Estimates, from a fitted model

For each compound: ML-estimated band gap energy [eV]; ML-estimated bulk modulus [GPa]; ML-estimated highest optical phonon frequency [cm⁻¹]; ML-estimated volume per atom V₀ [Å³]
lithium thallium indium boride (LiTl$_{0.96}$In$_{0.04}$B$_{14}$) = 1.53 166 1100 8.4
strontium cadmium selenide (Sr$_{0.85}$Cd$_{0.15}$Se) = 3.05 47.1 180 29
Sr1.84Ca0.16LuNbO6 = 3.95 146 810 13.7
triclinic Pb$_{1.94}$Sb$_{0.06}$AuI$_{7}$ (P-1, triclinic) = 1.26 14.9 160 39
PmLa$_{5}$S$_{7}$O$_{2}$ = 2.60 78 410 23
KBaAsS4 = 2.93 21.5 450 28
Cu$_{2}$Ge$_{0.3}$Ir$_{0.7}$O$_{2}$ = 1.27 140 660 11.9
Cu0.5Ge0.95As0.05Pb1.75S4 = 1.57 38.5 440 24
potassium europium tantalum sulfide (K$_{4}$EuTa$_{2}$S$_{8}$) = 2.00 28.5 430 27
K2SrGeS4 = 3.76 26.8 410 26
SnS$_{0.86}$Se$_{0.14}$ = 1.06 35.8 270 25
MgCa$_{5}$O$_{12}$S$_{2}$ = 6.63 85 1100 12.8
AlZnBO4 = 6.20 192 1100 9.0
LiGe$_{2}$As$_{3}$ = 1.02 51 380 23
Ce$_{5}$As$_{2}$S$_{9}$Cl$_{3}$ = 2.27 50.1 370 24
Yb3GeAgSe7 (#173) = 1.49 58 260 24
Ga$_{0.34}$B$_{0.66}$As = 1.66 112 680 16.4
lithium cadmium phosphide (Li$_{4}$CdP$_{2}$) = 1.74 39.4 430 17.5
Ag$_{2}$EuGeSe$_{4}$ = 1.76 40.2 270 25
thulium magnesium oxide (Tm$_{2}$MgO$_{4}$) = 5.89 141 650 12.9
lithium aluminum arsenide (Li$_{3}$AlAs$_{2}$) = 1.87 44.4 420 17.8
CuAl0.34Ga0.66Te2 = 1.48 52 310 27
lanthanum chromium lutetium oxide (La$_{0.5}$CrLu$_{0.5}$O$_{4}$) = 1.26 123 890 13.8
thallium lithium indium selenide (TlLiIn$_{2}$Se$_{4}$) = 1.80 28.9 310 26
Mo$_{0.97}$Si$_{0.03}$S$_{2}$ = 1.88 54 490 17.8
CsY(WO3)2 = 0.84 155 740 13.6
MnAgSe$_{3.2}$InS$_{0.8}$ = 1.27 43.7 300 25
cubic sodium manganese titanium oxide (Na$_{2}$Mn$_{3}$TiO$_{8}$) (Fd-3m, cubic) = 1.45 114 690 11.1
Rb1.5Cs0.5TiBr6 = 1.67 12.7 270 34
Nd$_{0.94}$Sm$_{0.06}$OBr = 4.76 57 460 21
Ba$_{2}$MnAg$_{1.86}$Se$_{1.84}$S$_{0.16}$O$_{2}$ = 1.23 61 420 20
YScFe$_{2}$O$_{6}$ = 1.86 177 680 11.2